Estimates, from a fitted model

Columns: ML-estimated Young's modulus [GPa]; ML-estimated thermal conductivity κ [W/(m K)]; ML-estimated volume per atom [Å³]
Pd0.89Hf0.11: 175 47 15.10
barium zirconium selenide (Ba₃Zr₂Se₇): 65 0.69 29.5
Ba₀.₉₂Ni₄Sb₁₀.₀₇Ge₁.₉₃: 107 11 22.8
Co₂.₉₇Zn₀.₉₁Ni₀.₁N₀.₉₅O₀.₀₇: 214 10 10.57
Sr(HO)₂ (#164): 48.1 8 12.00
Fe₄O₅Pd₁₂Si₆Y₅: 145 6.2 14.82
Ru₂V₂C₃As: 304 14 10.99
Al0.56Ga0.24Co6.32W0.88: 255 18 11.57